ML estimates for materials that may not exist

ML-r2SCAN+rVV10 run on C12H9F2CuN3S (Cc, monoclinic) finished: electron effective mass m* = 15.7 m0
ML-r2SCAN, without spin-orbit coupling, over all directions run on PtSCN (P63mc, hexagonal) finished: electron effective mass m* = 0.60 m0
ML-r2SCAN+rVV10 run on ZnSbAs2OF15 (P-1, triclinic) finished: electron effective mass m* = 0.90 m0
ML-r2SCAN+U+rVV10 run on CsScCrCl6 (C2) finished: electron effective mass m* = 16.6 m0